Estimated by a model fitted to DFT

Calculations on Pm-3n Nb3Pt(110) on Cmcm Gd3NbO7(100) with ML-predicted r²SCAN+rVV10 (remark: this method failed a lab check: work of separation) yield a W_sep of 2.7 J/m².
Calculations on a film of orthorhombic Cu3Al(100) on rhombohedral Bi3Se4(0001) with ML-predicted r²SCAN+rVV10 yield a W_sep of 0.8 J/m².
With ML-predicted r²SCAN+rVV10, we obtain for a film of cubic RbCl(100) on tetragonal ZnGeP2(110) a W_sep of 0.3 J/m².
With ML-predicted r²SCAN+rVV10, we obtain for a film of cubic Na(110) on orthorhombic Cr3C2(001) a W_sep of 1.2 J/m².